Approximate values from a learned model for known or invented materials (not calculations).

compound  space group  theory  static dielectric constant
AgSCN  No. 58  ML-DFT (r2SCAN)  7